None of the values below was calculated or measured; each is a machine-learned estimate of what the named method would yield. Some random noise has been added.

If ML-estimated r2SCAN is used for Rh(001) on bixbyite-type In2O3(110) with O at 11.0 atoms per nm² trapped beneath the film (remark: not checked against measurements), the resulting relaxed work of separation (cost per unit area of detaching the film, with the impurity on the more favourable face) is 0.34 J/m2.
Here the defect-defect binding energy for H on the O sublattice paired with the Re-on-Al substitution at nearest-neighbour distance in rhombohedral LaAlO3 (remark: all defects neutral) is given by ML-estimated HSE06 as about 0.9 eV.
Next is an interstitial Co atom and the Sn_B substitutional defect in adjacent positions in the BN (F-43m) lattice, where ML-estimated HSE06 puts the binding energy (drop in energy from two distant neutral defects to one neutral pair) at 1.0 eV.
ML-estimated HSE06 predicts the sequential binding energy (energy with which the preformed neutral cluster holds one further neutral interstitial) for the complex formed when W at an interstitial site joins the dopant-decorated vacancy InV in Ge (Fd-3m) to be 2.56 eV.
For a complex of Hf at an interstitial site and one Zr atom in place of a host Zn atom at nearest-neighbour separation in zinc-blende ZnS, ML-estimated HSE06 gives the defect binding energy (pair and separate parts all uncharged, positive means bound) as about 1.16 eV.
